Estimated by a model fitted to DFT

Compound & Space group & Case & Method & Remark & Result \\
\hline
diamond cubic silicon & No. 227 & Se_Si–Li_i center & surrogate HSE & - & association energy (energy cost of separating the pair) for Se_Si[+] + Li_i[+] -> (Se_Si-Li_i)[2+] -0.23 eV \\
3C-silicon carbide & - & I_C–V_C center & surrogate HSE & - & association energy (energy cost of separating the pair) for I_C[+] + V_C[+] -> (I_C-V_C)[2+] 1.9 eV \\
CaF2 & Fm-3m & W on Ca's site next to interstitial Mn & estimated HSE & shallow levels aren't counted & (2+/+) defect level below the bottom of the conduction band 3.96 eV \\
GeO2 & P3121 & B migration by the interstitial mechanism, α-quartz, charge +3 & estimated r²SCAN & - & migration barrier 0.87 eV \\